- cubic Co6MnTaSc8 in Im-3m, (310) slab: ML-r²SCAN surface energy 1.77 J/m^2